# Predictions of a model fitted to DFT (not simulated directly)

compound	space group	system	method	result
CaZnSnAs₂	Cmc2₁	calculated at 300 K	ML-r2SCAN+rVV10	κ_lat without phonon-isotope scattering 1.96 W/m-K
NaTl₃Au₄Te₂O₁₂	C2/m	calculated at 300 K	ML-r2SCAN	κ_lat without phonon-isotope scattering 1.14 W/m-K
Ba2YbSbO6	Fm-3m	at 300 K	ML-r2SCAN	κ_lat without phonon-isotope scattering 5.5 W/m-K
H9C2N9O	P-1	-	ML-r2SCAN+rVV10	direction-averaged phonon thermal conductivity of the isotopically pure crystal at room temperature from the Boltzmann transport equation with r2SCAN 2.54 W/m-K
CaMg₄Se₅	C2/m	calculated at 300 K	ML-r2SCAN	κ_lat without phonon-isotope scattering 4.0 W/m-K
KZn(CO₃)F	Pmc2₁	calculated at 300 K	ML-r2SCAN	κ_lat without phonon-isotope scattering 1.23 W/m-K
Mg₁₃Zn₇Cd₂Se₂₂	I-42m	calculated at 300 K	ML-r2SCAN	κ_lat without phonon-isotope scattering 7.7 W/m-K
BaCaCeZrO₆	P-1	calculated at 300 K	ML-r2SCAN	κ_lat without phonon-isotope scattering 1.66 W/m-K
wurtzite-kesterite Ag₂ZnSiS₄	-	-	ML-r2SCAN+rVV10	direction-averaged phonon thermal conductivity of the isotopically pure crystal at room temperature from the Boltzmann transport equation with r2SCAN 0.64 W/m-K
MoSe₃O₁₂	P-1	-	ML-r2SCAN+rVV10	direction-averaged phonon thermal conductivity of the isotopically pure crystal at room temperature from the Boltzmann transport equation with r2SCAN 2.66 W/m-K
MgZnBr₂O₇	P3m1	calculated at 300 K	ML-r2SCAN	κ_lat without phonon-isotope scattering 2.14 W/m-K
CdIn₂Sb₂Te₇	P-1	-	ML-r2SCAN+rVV10	direction-averaged phonon thermal conductivity of the isotopically pure crystal at room temperature from the Boltzmann transport equation with r2SCAN 0.68 W/m-K
Na₂Mo₂SO₈	Pmn2₁	calculated at 300 K	ML-r2SCAN	κ_lat without phonon-isotope scattering 1.21 W/m-K
Ra₃In₂P₄	C2/c	calculated at 300 K	ML-r2SCAN+rVV10	κ_lat without phonon-isotope scattering 1.20 W/m-K
WMoSe₂S₂	Pmc2₁	temperature: 300	ML-r2SCAN	direction-averaged phonon thermal conductivity of the isotopically pure crystal at room temperature from the Boltzmann transport equation with r2SCAN 48 W/m-K
Sr2TmSbO6	C2/m	at 300 K	ML-r2SCAN	κ_lat without phonon-isotope scattering 3.01 W/m-K
Li₂CuAsS₄	I-4	calculated at 300 K	ML-r2SCAN+rVV10	κ_lat without phonon-isotope scattering 4.6 W/m-K
K₂Na₂CdSbAs	R3m	calculated at 300 K	ML-r2SCAN	κ_lat without phonon-isotope scattering 0.87 W/m-K
HfSi2Ge2O10	Pnnm	-	ML-r2SCAN+rVV10	direction-averaged phonon thermal conductivity of the isotopically pure crystal at room temperature from the Boltzmann transport equation with r2SCAN 9.8 W/m-K
CsAsIF₃	C2/m	calculated at 300 K	ML-r2SCAN	κ_lat without phonon-isotope scattering 0.50 W/m-K
Ru₂OS₃	P2₁	-	ML-r2SCAN+rVV10	direction-averaged phonon thermal conductivity of the isotopically pure crystal at room temperature from the Boltzmann transport equation with r2SCAN 26.6 W/m-K
MnTe₂O₅	P4₂/nbc	calculated at 300 K	ML-r2SCAN+U	κ_lat without phonon-isotope scattering 2.18 W/m-K
Lu₃V₃InSbO₁₆	P3m1	calculated at 300 K	ML-r2SCAN+U+rVV10	κ_lat without phonon-isotope scattering 3.17 W/m-K
CuGaTi₂O₆	C2/m	temperature: 300	ML-r2SCAN	direction-averaged phonon thermal conductivity of the isotopically pure crystal at room temperature from the Boltzmann transport equation with r2SCAN 4.9 W/m-K
Y6Al2Zn3Sn6Te21	P-3m1	-	ML-r2SCAN+rVV10	direction-averaged phonon thermal conductivity of the isotopically pure crystal at room temperature from the Boltzmann transport equation with r2SCAN 1.03 W/m-K
Ca24Mg7PtO32	Fmmm	-	ML-r2SCAN	direction-averaged phonon thermal conductivity of the isotopically pure crystal at room temperature from the Boltzmann transport equation with r2SCAN 6.5 W/m-K
Na₂Zn₂Al₇P₉	Cc	temperature: 300	ML-r2SCAN+rVV10	direction-averaged phonon thermal conductivity of the isotopically pure crystal at room temperature from the Boltzmann transport equation with r2SCAN 3.22 W/m-K
KSrAs	P4/nmm	at 300 K	ML-r2SCAN+rVV10	κ_lat without phonon-isotope scattering 1.32 W/m-K
Sr₄Ti₃VO₁₂	I4/mmm	calculated at 300 K	ML-r2SCAN+U	κ_lat without phonon-isotope scattering 4.8 W/m-K
MgZn₂Sc₂Ti₂O₁₀	P2₁/c	temperature: 300	ML-r2SCAN	direction-averaged phonon thermal conductivity of the isotopically pure crystal at room temperature from the Boltzmann transport equation with r2SCAN 6.2 W/m-K
Ni₃H₆C₃S₂I₂O₂	Cmce	calculated at 300 K	ML-r2SCAN	κ_lat without phonon-isotope scattering 1.91 W/m-K
RaZn3Se4	P3121	temperature: 300	ML-r2SCAN+rVV10	direction-averaged phonon thermal conductivity of the isotopically pure crystal at room temperature from the Boltzmann transport equation with r2SCAN 1.45 W/m-K